Surrogate-model predictions

Ca on Hf's site next to Ca on Hf's site in monoclinic HfO2 was studied in surrogate HSE06 (remark: shallow levels aren't counted), where its transition level above valence band (+1/0) equals 0.34 eV.
The Li_Ga-V_Ga pair in wurtzite GaN was studied in ML-predicted HSE06 (remark: shallow levels aren't counted), where its -1/-2 charge-state transition energy above the VBM equals 1.89 eV.
Within ML-predicted HSE06, the first-neighbour pair formed by K at an interstitial site and S occupying one Si site in diamond cubic Si (remark: shallow levels aren't counted) is found to have a transition level above valence band (+1/0) of 1.06 eV.
Interstitial Cr beside Sr at a Zr site in zircon (ZrSiO4) was studied in ML-HSE06 (remark: shallow levels aren't counted), where its position of the 0/-1 level above the VBM equals 3.96 eV.
Within ML-HSE06, a single F atom replacing O and a single Cu interstitial side by side in alpha-quartz SiO2 (remark: shallow levels aren't counted) is found to have a +2/0 thermodynamic level (from VBM) of 3.35 eV.
The nearest-neighbour configuration of an interstitial Li atom and Sn at a site normally held by C in cubic diamond (C) was studied in estimated HSE06 (remark: shallow levels aren't counted), where its +1/0 level relative to the VBM equals 3.89 eV.
Within ML-estimated HSE06, Ag substituting for Ge directly beside Zn on the Ge sublattice in α-quartz GeO2 (P3121) (remark: shallow levels aren't counted) is found to have a transition level above valence band (0/-1) of 1.73 eV.
Within surrogate HSE06, the 1NN complex of the C_La substitutional defect with the Ca_La substitutional defect in hexagonal La2O3 (P-3m1) (remark: shallow levels aren't counted) is found to have a transition level above valence band (-4/-6) of 4.5 eV.
Within ML-predicted HSE06, the Fe_In-Re_In pair in c-In2O3 (remark: shallow levels aren't counted) is found to have a position of the +3/+2 level above the VBM of 1.75 eV.
The V_B-Cu_i complex in cubic BN was studied in estimated HSE06 (remark: shallow levels aren't counted), where its ε(0/-1) above the valence band maximum equals 2.23 eV.
Within surrogate HSE06, As replacing an Al atom paired with a H_i interstitial in θ-Al2O3 (remark: shallow levels aren't counted) is found to have a thermodynamic charge transition level (+1/-1) from the valence band of 4.38 eV.
Within ML-predicted HSE06, Fe on In's site next to O on P's site in zinc-blende InP (remark: shallow levels aren't counted) is found to have a position of the +1/0 level above the VBM of 0.17 eV.
The C_Sc-P_O complex in bixbyite Sc2O3 was studied in ML-predicted HSE06 (remark: shallow levels aren't counted), where its ε(+4/0) above the valence band maximum equals 2.57 eV.
Within ML-estimated HSE06, a nearest-neighbor pair of indium at a zinc site and substitutional germanium on the zinc sublattice in B4 ZnO (remark: shallow levels aren't counted) is found to have a +2/+1 thermodynamic level (from VBM) of 1.98 eV.
Within ML-estimated HSE06, Li on Ga's site next to interstitial Na in β-Ga2O3 (remark: shallow levels aren't counted) is found to have a transition level above valence band (+1/0) of 0.96 eV.
Within estimated HSE06, substitutional germanium on the hafnium sublattice paired with a zirconium vacancy in Hf0.5Zr0.5O2 in hafnia's polar orthorhombic form, with Hf and Zr in alternate (001) planes (remark: shallow levels aren't counted) is found to have a thermodynamic charge transition level (0/-1) from the valence band of 1.54 eV.